Properties predicted by machine learning for real and hypothetical materials (not first-principles results):

With ML-r2SCAN+rVV10, we obtain for the PtSi(111)/Sb(0001) interface (remark: this method failed a lab check) a work of separation of 1.01 J/m².

Calculations on Pd3Si (Pm-3m) with ML-r2SCAN yield a phonon-limited resistivity at 300 K of 39.6 μΩ cm.

With ML-r2SCAN with HSE06 band edges, we obtain for a Vac_In center in Y2Sc4In3S12 (C2/m) (in the growth regime where the defect forms most readily) (remark: further charges may be stable) a formation energy with Fermi level in mid gap of 0.27 eV.

With ML-r2SCAN+U, we obtain for Cu3Ba4Fe3Sb2O15 (P-62m) a bulk modulus of 119 GPa.

Calculations on amorphous Hf78B22 oxynitride with 5% N with ML-r2SCAN+rVV10 (remark: a learned potential made the glass) yield a Young's modulus of 136 GPa.

With ML-r2SCAN, we obtain for CrNb3Se6 (P-1) a bulk modulus of 64 GPa.

With ML-r2SCAN, we obtain for a neutral N vacancy in Nb3N2 (Immm) (N-rich) a defect formation energy of 2.58 eV.

Calculations on a ZrRu2 contact to CdSe(0001) with ML-r2SCAN yield an interface energy of 0.13 J/m².

Calculations on Rb2Te2PaSe6 (C2/m) with ML-r2SCAN+rVV10 yield a mean electron mass of 1.04 m_e.

Calculations on LiSrAl3N4 (P-1) with ML-HSE06 yield an electronic permittivity of 4.45.

Calculations on ScCuOS (Pmmn) with ML-r2SCAN yield a mean electron mass of 1.51 m_e.

With ML-r2SCAN, we obtain for WCrRh6 (P4/mmm) an energy of formation of -0.22 eV/atom.

With ML-HSE06, we obtain for Ba8Na3Ga7H4Pd (P-1) an estimated band gap of 0.00 eV.

Calculations on V on Bi's site in CaBi6V4O20 (P-1) with ML-r2SCAN with HSE06 band edges (remark: further charges may be stable) yield a transition level above valence band (+1/0) of 2.49 eV.

Calculations on Nb(110) on LiGaO2(100) (β-NaFeO2 structure) with ML-r2SCAN+rVV10 (remark: this method failed a lab check) yield a work of separation of 2.69 J/m².

With ML-r2SCAN, we obtain for Sr2Hf2TaAlNO5(11-21) (P3121) a surface energy of 1.33 J/m2.

With ML-HSE06, we obtain for TiAsO4(001) (C2/m) (from the bulk band edges) an ionization energy of 7.77 eV.

Calculations on Ti2TlCu3Si6Hg3O21 (P1) with ML-DD-r2SCANH with spin-orbit coupling yield an estimated band gap of 2.99 eV.

Calculations on Sb(0001) on WSi2(001) (molybdenum disilicide structure) with ML-r2SCAN+rVV10 (remark: this method failed a lab check) yield a work of separation of 1.06 J/m².

With ML-r2SCAN, we obtain for TbRuO4 (P21/c) an energy of formation of -2.32 eV/atom.

Calculations on paired Al-on-K and K-on-Al antisites in KAl(CO3)2 (R-3) (charge: 0) with ML-r2SCAN yield an energy to exchange two nearby atoms of 6.34 eV.

With ML-r2SCAN, we obtain for RhGaSn3 (C2/m) a bulk modulus of 77 GPa.

With ML-r2SCAN, we obtain for PrTePd2S (C2/m) a phonon-limited resistivity at 300 K of 83 μΩ cm.

With ML-r2SCAN, we obtain for BaSr2Cd2Ni4Sb4P2(22-1) (C2) an adsorption energy of OH by r2SCAN of -1.05 eV.

Calculations on Ca2GeO4 (Pma2) with ML-HSE06 yield an electronic permittivity of 3.00.

Calculations on a Fd-3m Si(110)/Fm-3m Cs2TeCl6(111) stack with ML-r2SCAN+rVV10 with HSE06 band edges yield a valence offset (film less substrate) of 1.65 eV.

With ML-r2SCAN+rVV10, we obtain for a dilute Nb solute in Sb (R-3m) a heat of solution from its element of 1.64 eV.

With an ML model of a dielectric-dependent hybrid+SOC, we obtain for the interface of Ca0.5Pb0.5HfO3 with LaScO3 on a (001) LaScO3 substrate (remark: this method failed a lab check) an electron barrier from the first layer into the second of 0.74 eV.

Calculations on ZnPOx glass (Zn:P = 94:6) with ML-r2SCAN+rVV10 (remark: a learned potential made the glass) yield a Young's modulus of 85 GPa.

Calculations on Fm-3m BaF2(110) on I41/a CaMoO4(112) with ML-r2SCAN+rVV10 (remark: this method failed a lab check) yield a work of separation of 0.62 J/m².

With ML-r2SCAN+rVV10 with HSE06 band edges, we obtain for a N_S center in YScS3 (C2/m) (remark: further charges may be stable) a transition level above valence band (0/-1) of 0.22 eV.

With ML-r2SCAN with HSE06 band edges, we obtain for a ScPd contact to AlGaN2(000-1) (remark: this method failed a lab check) an electron barrier of 1.52 eV.